* trigonal Co3H in P-3m1, #164: ML-DFT-r2SCAN bulk modulus K 223 GPa
* amorphous Si0.84Ta0.11Sc0.05O1.476N0.369: ML-DFT-r2SCAN (remark: a learned potential made the glass) estimated Eg including tail states 2.87 eV
* BaSnAsP in C2/c: ML-r²SCAN and r²SCAN+rVV10 ε(0) 18.5
* Sc2Pt on AlN (0001): ML-DFT-r2SCAN interface energy E_int 1.35 J/m²
* monolayer SnSe on Pd(111): ML-r²SCAN+rVV10 with HSE06 band edges (remark: this method failed a lab check) electron barrier height 0.71 eV
* triclinic Fr2AgFeF6 in P1, #1: ML-r²SCAN+U mh* 3.9 m_0
* Ag2Zr(PO4)2 in P1: ML-r²SCANh (remark: without LO-TO splitting) highest Γ-point phonon frequency 1157 1/cm
* tetragonal HfOTe in P4/nmm, #129, (001) face: ML-DFT-r2SCAN ionization potential (IP) 5.40 eV
* orthorhombic LaMo2C2 in Cmcm, #63, (011) face: ML-DFT-r2SCAN workfunction 3.33 eV
* K2Pt3US6 in Fmmm, (010) surface: ML-DFT-r2SCAN surface energy σ 0.25 J/m²
* tetragonal La2Ir3Al4Ge in P-4m2, #115: ML-DFT-r2SCAN free-carrier plasma frequency 3.91 eV
* Ni2B on Ga2AsSb (001): ML-r²SCAN with HSE06 band edges (remark: this method failed a lab check) electron barrier height 0.18 eV
* tetragonal SrSc2Te4 in I-42d, #122: ML-r²SCAN+rVV10 Tr(κL)/3 of the isotopically pure material at 300 K (BTE, r2SCAN functional) 0.81 W/mK
* FeZr/a-Al2O3 gate stack: ML-DFT-r2SCAN (remark: a learned potential made the glass) unrelaxed work of separation 3.03 J/m²
* hexagonal Ta4AlC3 (0001) deposited on tetragonal CaO2 (110): ML-r²SCAN+rVV10 (remark: this method failed a lab check) interface separation energy 6.07 J/m²
* orthorhombic CdBeGe2Te4 in Pbam, #55: ML-DFT-r2SCAN Tr(κL)/3 of the isotopically pure material at 300 K (BTE, r2SCAN functional) 1.20 W/mK
* AgNbO3/Ag0.5K0.5TaO3 heterojunction grown on AgSbO3(001): an ML model of a dielectric-dependent hybrid + spin-orbit coupling (remark: this method failed a lab check) VBO (AgNbO3 relative to K0.5Ag0.5TaO3) 0.62 eV
* trigonal SrLi4Zn2Bi2Se8 in P3m1, #156: ML-DFT-r2SCAN high-frequency dielectric constant 7.42
* orthorhombic YAlO3 (100)/cubic CuCl (110) heterointerface: ML-r²SCAN+rVV10 with HSE06 band edges VBO (YAlO3 relative to CuCl) -2.62 eV
* tetragonal ordered Mg0.75Zn0.25Se in I-42m, #121: ML-DFT-r2SCAN mh* 1.16 m_0
* Im-3m Na(110) on I4/mmm WSi2(101): ML-r²SCAN+rVV10 (remark: this method failed a lab check) interface separation energy 1.51 J/m²
* tetragonal CsAgZrSe2S in P4mm, #99, (110) face: ML-DFT-r2SCAN ionization potential (IP) 4.13 eV
* PtSn on InP (001): ML-DFT-r2SCAN interface energy E_int 0.79 J/m²
* GaP0.125As0.875/Ga0.6875In0.3125P heterojunction grown on GaAs(001): ML-HSE06 + spin-orbit coupling (remark: this method failed a lab check) VBO (GaAs0.875P0.125 relative to In0.3125Ga0.6875P) 0.36 eV